# Approximate values from a learned model for known or invented materials (not calculations)

formula; symmetry; case; method; remark; result
film of silicon disulfide (100) (Ibam) on lanthanum nitride (11-20) (P6_3mc), lattice match 2; -; -; ML-r2SCAN+rVV10; this method failed a lab check; work of separation 0.4 J/m²
copper aluminum ditelluride (110) (I-42d) contacted by TbZn(110) (Pm-3m), lattice match 2; -; -; ML-r2SCAN+rVV10 with HSE06 band edges; "this method failed a lab check; 4f levels left out"; electron barrier 1.0 eV
rhombohedral Eu2TeBr2; R-3m; (0001) slab; ML-r2SCAN+rVV10; -; ionization potential 4.3 eV
orthorhombic Ni8Cu2Ca4As8P; Ibam; -; ML-r2SCAN+rVV10; without LO-TO splitting; highest zone-center phonon frequency 328 cm⁻¹
LiIn5Te8; P-4; (100) surface; ML-r2SCAN+rVV10; -; surface energy 0.5 J/m²
rhombohedral BiSbS3; R3m; neutral vacancy on the S sublattice, sulfur-rich environment; ML-r2SCAN+rVV10; -; formation energy 1.4 eV
rhombohedral PdAg3F8; R-3m; -; ML-r²SCAN; without LO-TO splitting; highest zone-center phonon frequency 512 cm⁻¹
CaRe/silica interface; -; -; ML-r²SCAN; a learned potential made the glass; unrelaxed work of separation 2.5 J/m²
Zr2HfBi3; P-3m1; -; ML-r2SCAN+rVV10; -; shear modulus 40 GPa
orthorhombic TiAlSr2S5; Cmc2_1; -; ML-r²SCAN; -; mean electron effective mass 6 electron masses
orthorhombic Ni4In12Y5; Cmmm; -; ML-r²SCAN; -; resistivity at 300 K 34 μΩ cm
orthorhombic Al2SiO5; Pnnm; Al-site Mg, growth conditions most conducive to defect formation; ML-r2SCAN with HSE06 band edges; further charges may be stable; formation energy with Fermi level in mid gap -0.1 eV
rhombohedral KRbGe2Pd2O2; R-3m; -; ML-GGA-PBEsol; -; formation energy -0.9 eV per atom
monoclinic Sn4TlS8; C2/m; -; ML-r2SCAN+rVV10; -; bulk modulus 27 GPa
monoclinic Ag11V3SO6F12; P2_1/m; vacancy-mediated Ag self-diffusion, ion charge: 1, path: the easiest; ML-HSE06 on a learned potential's paths; -; migration barrier 0.2 eV
Sc8Au; I4/mmm; (001) surface; ML-r²SCAN; -; work function 3.2 eV